compound  space group  system  theory  remark  ionization energy [eV]
F6NbSe(01-2) surface  P-1  from the bulk band edges  ML-HSE06  -  7.46
H7LiMg2Os(21-30) surface  P63/mmc  from the bulk band edges  ML-HSE06  -  6.27
Cd2O5S(001) surface  C2/m  from the bulk band edges  ML-r2SCAN  -  7.91
C7H17Cl3NOTa(011) surface  P-1  from the bulk band edges  ML-r2SCAN  -  6.16
BiMn2O6Sn(1-10) surface  P1  from the bulk band edges  ML-HSE06  -  5.45
C3H8MgN2O6(011) surface  P212121  from the bulk band edges  ML-r2SCAN+rVV10  -  6.82
K2LiO4Sb(100) surface  I-4  from the bulk band edges  ML-r2SCAN  -  6.56
GePtS4(001) surface  P-42m  from the bulk band edges  ML-HSE06  -  6.40
B6Ba3O16Si2(010) surface  P-1  from the bulk band edges  ML-r2SCAN  -  5.93
BiCo2FeO6(100) surface  C2/m  from the bulk band edges  ML-r2SCAN+U  -  4.91
F6NdPr(30-32) surface  P321  from the bulk band edges  ML-r2SCAN  4f levels left out  9.46
CuAg(CO3)(OH)  Pmn21  (100) surface, from the bulk band edges  ML-r2SCAN  -  5.81
Ga2O2(O2)  C2/m  (001) surface, from the bulk band edges  ML-HSE06  -  8.70
AlCO4(010) surface  Ama2  from the bulk band edges  ML-r2SCAN+rVV10  -  8.29
cesium tetrafluoroarsenate(III) (CsAsF4)  Pbam  (110) surface, from the bulk band edges  ML-r2SCAN  -  6.84
Ba2F2O(001) surface  P42/mcm  from the bulk band edges  ML-r2SCAN  -  3.75
Ca2GaLiS4(100) surface  P21/m  from the bulk band edges  ML-HSE06  -  6.30
Mg2NF  Fd-3m  (210) surface, from the bulk band edges  ML-r2SCAN  -  4.38
AgBiZrS4  Imma  (013) surface, from the bulk band edges  ML-HSE06  -  5.68
CrGeH2(106) surface  I-42d  from the bulk band edges  ML-r2SCAN  -  4.79
GeMg3O14P2Po2(11-22) surface  P3m1  from the bulk band edges  ML-HSE06  -  7.63
AsMgPSi(010) surface  Cc  from the bulk band edges  ML-r2SCAN  -  5.44
La3CuSnS7  P63  (10-10) surface, from the bulk band edges  ML-HSE06  -  6.09
Li6Ag3AsC2S9  Pm  (100) surface, from the bulk band edges  ML-r2SCAN  -  5.32